Estimates, from a fitted model

Answer: the room-temperature ML-estimated highest phonon frequency of Mg<sub>2</sub>As<sub>1.67</sub>P<sub>0.33</sub>O<sub>7</sub> is 1203 cm-1.
Answer: the room-temperature ML-estimated highest phonon frequency of Y3NS3 is 479 cm-1.
Answer: the room-temperature ML-estimated highest phonon frequency of NdSb<sub>5</sub> is 158 cm-1.
Answer: the room-temperature ML-estimated highest phonon frequency of Co<sub>2</sub>Mn<sub>3</sub>La<sub>4</sub>O<sub>14</sub> is 606 cm-1.
Answer: the room-temperature ML-estimated highest phonon frequency of FeReSe<sub>3</sub> is 322 cm-1.
Answer: the room-temperature ML-estimated highest phonon frequency of C<sub>3</sub>K<sub>2</sub>PtZr<sub>2</sub> is 1192 cm-1.